| Compound | Space group | Case | Theory | Result |
|---|---|---|---|---|
| Ba3Ca3Fe2Sb9Ru2 | R-3m | - | ML-r²SCAN | interband ε2 (1 eV) 20.5 |
| U2MnGaSi19Ru3 | Pm | - | ML-r²SCAN | spin polarisation at Fermi level 15 % |
| LaY2ZrAlB | I4/mmm, no. 139 | - | ML-r²SCAN | density 4.97 g/cm³ |
| lead(IV) sulfide | I-43m, no. 217 | - | ML-r2SCAN+rVV10 | volume 26.1 Å³/atom |
| Sr2Bi | I4/mmm | - | ML-r2SCAN+rVV10 | permittivity at 633 nm (ε2) 5.3 |
| La2AgAl3Ge4 | P-4m2 | - | ML-r²SCAN | permittivity at 633 nm (ε2) 24.5 |
| CrTiVF6 | C2/c, no. 15 | - | ML-r2SCAN+U shifted to the HSE06 gap | birefringence at 589 nm 0.047 |
| Ba3SnSe3S2 | C2/c, no. 15 | at 300 K | ML-r2SCAN+rVV10 | frequency below which heat is carried (50%) 28.3 cm-1 |
| Ca2ZnAsN | P21/m, no. 11 | (001) face | ML-r²SCAN | estimated gap at face 0.94 eV |
| Mo3Ru25 | P21/c | - | ML-r²SCAN | lead of parallel spins over the best other order 1 meV per magnetic atom |
| La2Y4CrSi3 | Fm-3m, no. 225 | - | ML-r²SCAN | states at the Fermi level 0.505 per eV per atom |
| LiGdSi2O6 | P21/c | - | ML-r2SCAN shifted to the HSE06 gap | onset of direct absorption at 10 per μm 7.99 eV |
| Nd3AgSnS7 | P63 | - | ML-r²SCAN | size of hydrostatic d 8.97 pC/N |
| SrSb2O6 (11-20) [P-31m] covered by Pt (111) [Fm-3m], fit 2 | - | - | ML-r2SCAN+rVV10 | shortest distance across 2.02 Å |
| KBaAg2Po4 | I4mm | - | ML-r²SCAN | daylight through a 10 nm film 72.1 % |
| La2SiGe4Pd4 | Fm-3m, no. 225 | - | ML-r²SCAN | reflectance (650 nm) 50.9 % |